None of the values below was calculated or measured; each is a machine-learned estimate of what the named method would yield. Some random noise has been added.

Surrogate HSE06 binding energy Eb (positive means attraction) for neutral defects for Cl on Se's site next to interstitial W in zinc-blende ZnSe (F-43m): about 0.5 eV.
The E_bind for neutral defects (positive means attraction) for the (V_Sn–Cr_Sn) defect complex in rutile SnO2 (#136), according to surrogate HSE06, is 2.5 eV.
Estimated binding energy E_b (energy cost of separating the pair) for neutral pair from neutral constituents for the Au_Hf–V_Hf center in orthorhombic HfO₂ (Pca2₁, no. 29) (surrogate HSE06): 0.82 eV.
Note on a vacancy of Si next to interstitial Ru in Si2N2O (Cmc21): binding energy (positive if they attract) (between neutral defects) with surrogate HSE06 is 10.4 eV.
With the surrogate HSE06 functional, the binding energy (positive if they attract) (between neutral defects) for Cu on Ga's site next to interstitial Cl in zinc-blende GaAs (F-43m) works out to 1.1 eV.
Question: For a complex of substitutional bromine on the oxygen site and substitutional selenium on the oxygen site in cubic In$_2$O$_3$, what is the binding energy (positive if they attract) (between neutral defects) in surrogate HSE06? Answer: about -0.46 eV.
